Surrogate-model predictions

compound  functional  remark  interface separation energy [J/m²]
orthorhombic RbO (011) covered by cubic CdTe (111)A  ML-estimated r2SCAN+rVV10  -  0.3
tetragonal Si3Ge (112) [diamond structure (110)] covered by orthorhombic perovskite SrRuO3 (100)  ML-estimated r2SCAN+rVV10  this method failed a lab check: work of separation  2.8